Within ML-r2SCAN+rVV10, FrRbLi2Mg2S4 (P-1) (remark: without LO-TO splitting) is found to have a top zone-centre optical mode of 432 1/cm. Within ML-r²SCAN, amorphous Al₂O₃ with a Sb₃Os overlayer (remark: a learned potential made the glass) is found to have a work of adhesion Wad for rigid separation of 0.2 J/m^2. amorphous Al63Zr20Y17 oxynitride with 23% N was studied in ML-r²SCAN (remark: a learned potential made the glass), where its static k value equals 14. A tellurium antisite on the magnesium site (Te_Mg) in Gd₂Mg₃CdTe₇ (I4₁/acd, no. 142) was studied in ML-r2SCAN+rVV10 with HSE06 band edges (remark: further charges may be stable), where its acceptor ionization energy (−1/0) equals 1.1 eV. XeF₄(10-2) (P2₁/c) on an InGaAs₂(100) (P-4m2) [zincblende (110)] substrate was studied in ML-r2SCAN+rVV10 with HSE06 band edges, where its VBO (XeF₄ relative to InGaAs₂) equals -2.4 eV. the β-Al₁.₂₅In₀.₂₅Ga₀.₅O₃/β-(InₓGa₁₋ₓ)₂O₃ (x = 0.125) heterojunction grown on β-AlGaO₃(001) was studied in an ML model of a dielectric-dependent hybrid + SOC (remark: this method failed a lab check), where its VBO (β-Al₁.₂₅In₀.₂₅Ga₀.₅O₃ relative to β-In₀.₂₅Ga₁.₇₅O₃) equals -0.2 eV. La₂NiPdCu (P2₁/m, no. 11) was studied in ML-r²SCAN, where its resistivity ρ at 300 K equals 68 micro-ohm cm. WCo8Zn2 (Pnma) was studied in ML-r²SCAN, where its plasma frequency equals 3.0 eV.